A fitted model's guesses for known or invented materials (not calculations).

trigonal SrMg2Sb2(0001)/trigonal Ge2As2Te5(0001) junction by ML-r2SCAN+rVV10 with HSE06 band edges → valence band step from Ge2As2Te5 to SrMg2Sb2 0.47 eV